Output of a DFT surrogate for real and hypothetical materials (not simulated directly).

1. KMgSiAgS<sub>4</sub> (R3m): ML-r2SCAN+rVV10 (remark: without LO-TO splitting) highest optical phonon frequency at Γ 563 cm-1
2. RaSr(O2)2 (C2/m), Ta on Ra's site: ML-r2SCAN+rVV10 with HSE06 band edges (remark: further charges may be stable) (+1/0) level relative to the valence band maximum 2.8 eV